Surrogate-model predictions

compound  functional  remark  work of separation [J/m²]
I4/mmm Pt2Si(112) on Pm-3m ScPt(110)  surrogate r2SCAN+rVV10  -  3.3
Pm3̄m VTc(110) grown on P3̄m1 PdTe₂(0001)  surrogate r2SCAN+rVV10  -  2.44
F-43m InSb(110) on C2/m HgCdO2(100)  surrogate r2SCAN+rVV10  -  0.81
R32 Ni3Se2(10-11) on Pnma PdSi(101)  surrogate r2SCAN+rVV10  -  1.55
Fd3̄m LiZn(110) grown on P6₃/mmc V₂GaC(0001)  surrogate r2SCAN+rVV10  -  3.33
CoAl(110) on Ti2N(110) (anti-rutile structure)  surrogate r2SCAN+rVV10  this method has passed no lab check, and failed one on pairs that react  3.2
V(110) in contact with Mo-ended MoB₂(0001)  surrogate r2SCAN+rVV10  this method has passed no lab check, and failed one on pairs that react  5.1
P4/mmm PdHg(101) grown on Pna2₁ CdP₂(010)  surrogate r2SCAN+rVV10  this method failed a lab check: work of separation  0.91
Fm-3m Ag(111) on Pnma LaGaO3(110)  surrogate r2SCAN+rVV10  this method failed a lab check: work of separation  0.6
P4₂/mnm MgH₂(100) grown on P4₂/ncm AuBr(001)  surrogate r2SCAN+rVV10  -  0.13
Cmc2₁ Si₂N₂O(110) grown on Pnma CaTiO₃(100)  surrogate r2SCAN+rVV10  -  1.45
Pm3̄m HfRu(110) grown on F4̄3m TmNiSb(110)  surrogate r2SCAN+rVV10  this method failed a lab check: work of separation  3.39
Fm3̄m Ag(110) grown on P2₁2₁2₁ GeF₂(011)  surrogate r2SCAN+rVV10  this method failed a lab check: work of separation  0.49
P6₃mc GaN(112̄0) grown on I4/m CsAgO(110)  surrogate r2SCAN+rVV10  -  0.55
P6₃/mcm Ti₅Si₃(0001) grown on Fm3̄m PbF₂(111)  surrogate r2SCAN+rVV10  this method failed a lab check: work of separation  2.19
Pb(001) in contact with TaB(101)  surrogate r2SCAN+rVV10  this method has passed no lab check, and failed one on pairs that react  1.87
I4/mmm ZrH₂(112) grown on P6₃/mmc BaNiO₃(112̄0)  surrogate r2SCAN+rVV10  this method failed a lab check: work of separation  2.65
Pmmn Ag₃Sn(021) grown on Fm3̄m Pt(110)  surrogate r2SCAN+rVV10  -  3.3
Pm3̄m CsBr(110) grown on I4̄2d ZnSnSb₂(100)  surrogate r2SCAN+rVV10  -  0.19
La(001) in contact with Ta₂C(0001)  surrogate r2SCAN+rVV10  this method has passed no lab check, and failed one on pairs that react  2.95
Pb(111) on MoN(10−11) (δ-MoN structure)  surrogate r2SCAN+rVV10  this method has passed no lab check, and failed one on pairs that react  1.65
Ibam Ti₆Ge₅(011) grown on Pnma Nd₂S₃(101)  surrogate r2SCAN+rVV10  this method failed a lab check: work of separation  1.28
Pm-3m FeCo(110) on R-3m BaSiF6(10-10)  surrogate r2SCAN+rVV10  this method failed a lab check: work of separation  0.37
Fm3̄m Ir(111) grown on I4₁/amd ThCl₄(101)  surrogate r2SCAN+rVV10  this method failed a lab check: work of separation  0.6